A fitted model's guesses for materials that may not exist.

Q: What does ML-r2SCAN give for DyCaAg intermetallic (space group P-62m)?
A: The imaginary part of the interband dielectric function at 3 eV is 4.53.